Machine-learning estimates, not calculations

Task: estimate the estimated r²SCAN+rVV10 result for a cubic YH$_2$ (110)/hexagonal Li$_3$P (0001) stack (remark: this method failed a lab check: work of separation).
Answer: work of separation W$_{sep}$ 1.37 J m⁻²

Task: estimate the estimated r²SCAN+rVV10 result for I4/mmm Gd2BiO2(001) on I4/mmm Y2BiO2(103).
Answer: work of separation W$_{sep}$ 1.77 J m⁻²

Task: estimate the estimated r²SCAN+rVV10 result for a face-centered cubic Al (100)/monoclinic ZrTe$_3$ (001) stack.
Answer: work of separation W$_{sep}$ 0.59 J m⁻²

Q: What does estimated r²SCAN+rVV10 give for a monoclinic Ta$_2$O$_5$ (100)/tetragonal CdAs$_2$ (110) stack?
A: The work of separation W$_{sep}$ is 0.74 J m⁻².

Task: estimate the estimated r²SCAN+rVV10 result for Sn (100) deposited on ilmenite-structured MgTiO$_3$ (0001) (remark: this method failed a lab check: a work of adhesion's change between two substrates).
Answer: work of separation W$_{sep}$ 0.56 J m⁻²

Q: What does estimated r²SCAN+rVV10 give for a cubic Pd$_3$Sn (100)/monoclinic MoO$_2$ (010) stack?
A: The work of separation W$_{sep}$ is 1.38 J m⁻².

Q: What does estimated r²SCAN+rVV10 give for a rutile-type CoF$_2$ (101)/cubic CuI (110) stack?
A: The work of separation W$_{sep}$ is 0.25 J m⁻².

Q: What does estimated r²SCAN+rVV10 give for a B2 TlCl (100)/B1 HoN (100) stack?
A: The work of separation W$_{sep}$ is 0.39 J m⁻².

Q: What does estimated r²SCAN+rVV10 give for a rhombohedral perovskite LaCuO$_3$ (01-12)/orthorhombic LaRhO$_3$ (100) stack (remark: this method failed a lab check: work of separation)?
A: The work of separation W$_{sep}$ is 2.31 J m⁻².

Task: estimate the estimated r²SCAN+rVV10 result for an orthorhombic CdP$_2$ (100)/cubic CsAu (100) stack.
Answer: work of separation W$_{sep}$ 0.72 J m⁻²

Q: What does estimated r²SCAN+rVV10 give for a rhombohedral Cs$_2$O (0001)/t-ZrO$_2$ (101) stack?
A: The work of separation W$_{sep}$ is 0.4 J m⁻².

Task: estimate the estimated r²SCAN+rVV10 result for R-3 Ba2BiSbO6(10-14) on F-43m BeS(110).
Answer: work of separation W$_{sep}$ 1.71 J m⁻²

Q: What does estimated r²SCAN+rVV10 give for TiAl (101) deposited on scheelite-structured CaMoO$_4$ (112) (remark: this method failed a lab check: a work of adhesion's change between two substrates)?
A: The work of separation W$_{sep}$ is 1.75 J m⁻².

Task: estimate the estimated r²SCAN+rVV10 result for a W5Si3-type V$_5$Si$_3$ (100)/cubic InSb (100) stack (remark: this method failed a lab check: work of separation).
Answer: work of separation W$_{sep}$ 2.68 J m⁻²

Q: What does estimated r²SCAN+rVV10 give for a hexagonal Tc (0001)/cubic BaMoO$_3$ (100) stack?
A: The work of separation W$_{sep}$ is 2.83 J m⁻².

Task: estimate the estimated r²SCAN+rVV10 result for a monoclinic CoGe (001)/orthorhombic Ir$_3$Si$_4$ (100) stack.
Answer: work of separation W$_{sep}$ 3.86 J m⁻²

Task: estimate the estimated r²SCAN+rVV10 result for a cubic TbHg (111)/orthorhombic InBr (110) stack (remark: this method failed a lab check: work of separation).
Answer: work of separation W$_{sep}$ 2.15 J m⁻²

Q: What does estimated r²SCAN+rVV10 give for an orthorhombic Pd$_2$B (010)/anti-ThCr2Si2-type Gd$_2$BiO$_2$ (001) stack?
A: The work of separation W$_{sep}$ is 2.66 J m⁻².

Q: What does estimated r²SCAN+rVV10 give for a tetragonal CuAl$_2$ (110)/hexagonal GaS (0001) stack (remark: this method failed a lab check: work of separation)?
A: The work of separation W$_{sep}$ is 0.39 J m⁻².

Q: What does estimated r²SCAN+rVV10 give for Fm-3m AgCl(100) on C2/m Gd3BiO3(100)?
A: The work of separation W$_{sep}$ is 1.03 J m⁻².

Q: What does estimated r²SCAN+rVV10 give for a trigonal SiTe$_2$ (0001)/monoclinic MgV$_2$O$_6$ (001) stack (remark: this method failed a lab check: work of separation)?
A: The work of separation W$_{sep}$ is 0.26 J m⁻².

Q: What does estimated r²SCAN+rVV10 give for a cubic LaPb$_3$ (100)/monoclinic NbSe$_3$ (001) stack?
A: The work of separation W$_{sep}$ is 1.45 J m⁻².

Q: What does estimated r²SCAN+rVV10 give for an orthorhombic IrGe (011)/hexagonal Cd (0001) stack?
A: The work of separation W$_{sep}$ is 1.61 J m⁻².

Q: What does estimated r²SCAN+rVV10 give for a trigonal Mg$_3$Sb$_2$ (01-11)/hexagonal SrAgP (10-10) stack?
A: The work of separation W$_{sep}$ is 1.32 J m⁻².

Q: What does estimated r²SCAN+rVV10 give for a C49 ZrSi$_2$ (001)/rhombohedral BaGeF$_6$ (01-12) stack (remark: this method failed a lab check: work of separation)?
A: The work of separation W$_{sep}$ is 0.82 J m⁻².

Q: What does estimated r²SCAN+rVV10 give for a Cu3Au-type NbIr$_3$ (100)/tetragonal Zr$_3$Si (100) stack?
A: The work of separation W$_{sep}$ is 5.36 J m⁻².

Q: What does estimated r²SCAN+rVV10 give for an orthorhombic Cu$_2$GeTe$_3$ (121)/tetragonal Bi$_2$O$_2$Te (112) stack (remark: this method failed a lab check: work of separation)?
A: The work of separation W$_{sep}$ is 0.59 J m⁻².

Task: estimate the estimated r²SCAN+rVV10 result for R-3m PdCoO2(0001) on P42/nmc HfO2(101) (remark: this method failed a lab check: work of separation).
Answer: work of separation W$_{sep}$ 2.27 J m⁻²

Q: What does estimated r²SCAN+rVV10 give for a cubic YZn (110)/monoclinic BiVO$_4$ (010) stack (remark: this method failed a lab check: work of separation)?
A: The work of separation W$_{sep}$ is 2.26 J m⁻².

Task: estimate the estimated r²SCAN+rVV10 result for Pnma TiSi(110) on Fm-3m BaF2(110) (remark: this method failed a lab check: work of separation).
Answer: work of separation W$_{sep}$ 0.72 J m⁻²

Q: What does estimated r²SCAN+rVV10 give for a bct In (001)/cubic MgAu (111) stack?
A: The work of separation W$_{sep}$ is 1.6 J m⁻².

Task: estimate the estimated r²SCAN+rVV10 result for a cubic Si (111)/NaCl-type NaI (100) stack.
Answer: work of separation W$_{sep}$ 0.55 J m⁻²